Predictions of a model fitted to DFT for possibly hypothetical materials.

We ran ML-r2SCAN+rVV10 with HSE06 band edges on S on As's site in Ge2As2S7 in P-1 (in the growth that favours it most) (remark: further charges may be stable) and found that its formation energy for E$_F$ in the middle of the band gap is 1.14 eV.

We ran ML-DFT (r2SCAN) on Tl$_2$CaTe$_2$ (thallium calcium telluride) in #166 and found that its K$_0$ is 23.0 GPa.

When AgTiTe$_4$ (silver titanium telluride) in #10 is calculated with ML-r2SCAN+rVV10, the ΔE$_f$ is -0.38 eV/atom.

We ran ML-r2SCAN and r2SCAN+rVV10 on KGaTe$_3$ (potassium gallium telluride) in #86 and found that its electronic dielectric constant is 8.3.

When antisite F on the O sublattice in K$_3$(CO$_3$)F in #167 is calculated with ML-hybrid DFT (HSE06) (remark: further charges may be stable), the (0/1+) donor level above the valence band is 2.96 eV.

When LiSr$_3$FeO$_6$ (lithium strontium iron oxide) in #1 is calculated with ML-PBEsol+U, the ε(0) is 17.8.

When Ga2HfGeSe6 in P21/m is calculated with ML-DFT (r2SCAN), the predicted E$_g$ is 1.04 eV.

We ran ML-r2SCAN+rVV10 with HSE06 band edges on F-43m CuI(110) on P42/mnm GeO2(100) and found that its barrier height for holes going from CuI to GeO$_2$ is 3.49 eV.